# ML estimates for known or invented materials (not calculations)

Q: What does ML-r2SCAN give for an isolated Bi solute atom in niobium metal (P63/mmc)?
A: The solution energy relative to the elemental solute is -0.09 eV.

Task: estimate the ML-r2SCAN+rVV10 result for an isolated In solute atom in bismuth (C2/m).
Answer: solution energy relative to the elemental solute 0.19 eV

Q: What does ML-r2SCAN give for an isolated Sb solute atom in bcc tantalum metal?
A: The solution energy relative to the elemental solute is -0.46 eV.

Q: What does ML-r2SCAN give for a dilute Al solute in Zr (P63/mmc)?
A: The solution energy relative to the elemental solute is -0.83 eV.

Q: What does ML-r2SCAN give for a dilute Pt solute in Pd (Fm-3m)?
A: The solution energy relative to the elemental solute is -0.10 eV.

Task: estimate the ML-r2SCAN result for an isolated Ag solute atom in tungsten (Pm-3n).
Answer: solution energy relative to the elemental solute 2.36 eV

Q: What does ML-r2SCAN give for an isolated Ag solute atom in gallium (I4/mmm)?
A: The solution energy relative to the elemental solute is 0.36 eV.

Task: estimate the ML-r2SCAN result for an isolated Al solute atom in nickel.
Answer: solution energy relative to the elemental solute -1.50 eV

Task: estimate the ML-r2SCAN result for an isolated Pb solute atom in aluminum (P63/mmc).
Answer: solution energy relative to the elemental solute 1.42 eV

Q: What does ML-r2SCAN give for a dilute N solute in Hf (P6/mmm)?
A: The solution energy relative to the elemental solute is -1.08 eV.